These calculated values have been blurred a little, so none is exact

4H-SiC, Cl_C-C_i complex by approximate HSE06 (remark: Cl_C–C_i(+1) has rearranged away from the named sites) => binding energy (positive if they attract) (Fermi level at mid-gap) 3.01 eV
monoclinic HfO2 [P21/c], S on O's site next to a vacancy of O by approximate HSE06 (remark: a level of S_O–v_O may be missing) => transition level above valence band (+4/+2) 1.51 eV
GaN, Cd_Ga-Cd_Ga complex by approximate HSE06 => binding energy (positive if they attract) (Cd_Ga(0) + Cd_Ga(0) → Cd_Ga–Cd_Ga(0)) 0.34 eV
HfZrO4 [Pc, No. 7], Al_Zr-Mg_Hf complex, an ordered alloy by approximate HSE06 (remark: the host may rearrange around Al_Zr–Mg_Hf(-1); Al_Zr–Mg_Hf can rearrange into a lower defect) => binding energy (positive if they attract) (Al_Zr(0) + Mg_Hf(-1) → Al_Zr–Mg_Hf(-1)) 0.84 eV